About these data: all values are estimated by a machine-learned model of the named method and are neither calculated nor measured. Some random noise has been added.

Applied to a film of K (110) on TiN (110) with a sheet density of 2.6e14 S atoms per cm² at the interface (remark: this method has passed no lab check, and failed one on pairs that react), ML-estimated r2SCAN+rVV10 gives the separation energy per unit area (after relaxation, impurity kept on the side that minimizes the energy) as about 1.33 J/m2.
The ML-estimated r2SCAN functional places the film-substrate work of separation (including relaxation, with the impurity remaining on the surface where it is more stable) for a film of TiN (001) on LaPO4 (010) with B at a coverage of 1/3 ML at the interface (remark: not checked against measurements) at 0.6 J/m2.
ML-estimated r2SCAN film-substrate work of separation (including relaxation, with the impurity remaining on the surface where it is more stable) for Bi (0001) on bixbyite-type In2O3 (110) with S at a coverage of 1.88 ML between them (remark: not checked against measurements): about 0.4 J/m2.
We report the ML-estimated r2SCAN+rVV10 relaxed separation work for the Co (0001)/TiC (110) boundary decorated with 2/3 ML of S (remark: this method has passed no lab check, and failed one on pairs that react) as 1.73 J/m2.
Within the ML-estimated r2SCAN+rVV10 approximation, the work of separation (relaxed separated slabs minus the joined interface, per unit area, with the impurity on its preferred side) for the interface between CuAu (101) and LiF (001) containing S impurities at 8.9e14 cm⁻² (remark: this method failed a lab check: a work of adhesion's change between two substrates) takes the value 0.31 J/m2.
ML-estimated r2SCAN predicts the work of separation (relaxed separated slabs minus the joined interface, per unit area, with the impurity on its preferred side) for Mo (110) in contact with La2O3 (0001) across an interface containing S at 0.87 monolayer coverage (remark: not checked against measurements) to be 0.4 J/m2.
The ML-estimated r2SCAN functional places the relaxed interfacial work of separation for Cd (0001)/B-ended ZrB2 (0001) with an amount of F equivalent to 0.92 ML between film and substrate (remark: not checked against measurements) at 0.86 J/m2.
Note that the ML-estimated r2SCAN+rVV10 work of separation after relaxation for NiAl (110) bonded to TiO2-ended SrTiO3 (001) with S at 6.6 atoms per nm² in between (remark: this method failed a lab check: a work of adhesion's change between two substrates) is about 0.5 J/m2.
As for the Ni (001)/Y2SiO5 (-111) interface after the addition of 2.6e14 Zr atoms per square centimetre (remark: this method failed a lab check: a work of adhesion's change between two substrates), the film-substrate work of separation (including relaxation, with the impurity remaining on the surface where it is more stable) with ML-estimated r2SCAN+rVV10 comes out at 2.1 J/m2.
The ML-estimated r2SCAN functional places the relaxed work of adhesion for MgB-ended MgB2 (10-14) covered first with H at 2.9 atoms per nm² and then with Al (111) (remark: not checked against measurements) at 1.6 J/m2.
Note on a film of Ir (001) on TiN (001) with Zr at an areal density of 3.7 nm^-2 at the interface (remark: not checked against measurements): separation energy per unit area (after relaxation, impurity kept on the side that minimizes the energy) with ML-estimated r2SCAN is 1.3 J/m2.
With exchange and correlation described by ML-estimated r2SCAN+rVV10, the relaxed separation work for a film of CuAu (101) on Zr-ended ZrB2 (0001) with 3.8 B atoms per square nanometre at the interface (remark: this method has passed no lab check, and failed one on pairs that react) is 4.3 J/m2.
